Surrogate-model predictions

formula & theory & remark & work of separation per unit area [J m⁻²] \\
\hline
orthorhombic Ca$_{3}$Ti$_{2}$O$_{7}$(100) on monoclinic Ca$_{3}$WO$_{6}$(010) & surrogate r2SCAN+rVV10 & - & 1.07 \\
monoclinic TaS$_{3}$(10$\bar{2}$) on hexagonal NbN(10$\bar{1}$2) & surrogate r2SCAN+rVV10 & - & 2.31 \\
cubic TiN(100) on cubic MgPd(110) & surrogate r2SCAN+rVV10 & - & 1.73 \\
Pnma PdSi(101) on Fm-3m TaC(100) & surrogate r2SCAN+rVV10 & - & 1.92 \\
P42/mnm SnO2(110) on P3121 BiPO4(10-10) & surrogate r2SCAN+rVV10 & - & 1.29 \\
tetragonal Ni$_{2}$B(101) on trigonal HfTe$_{2}$(0001) & surrogate r2SCAN+rVV10 & - & 1.1 \\
cubic NbC(100) on tetragonal V$_{8}$N(100) & surrogate r2SCAN+rVV10 & - & 4.32 \\
cubic LaCd(100) on cubic LaRh$_{2}$(111) & surrogate r2SCAN+rVV10 & - & 2.78 \\
tetragonal Fe$_{2}$B(001) on cubic NdN(100) & surrogate r2SCAN+rVV10 & this method failed a lab check: work of separation & 3.41 \\
cubic TmAu(110) on tetragonal CuGaTe$_{2}$(110) & surrogate r2SCAN+rVV10 & this method failed a lab check: work of separation & 1.59 \\
P63/mmc V2GaC(0001) on C2/c Nb2O5(001) & surrogate r2SCAN+rVV10 & this method failed a lab check: work of separation & 2.86 \\
cubic BP(110) on rhombohedral Ba$_{2}$PCl(10$\bar{1}$4) & surrogate r2SCAN+rVV10 & - & 0.93 \\